Values estimated by a neural network for known or invented materials

Compound; Symmetry; Functional; Unscreened Drude plasma energy [eV]
CoMnYC₂; I-4m2; ML-r²SCAN; 3.7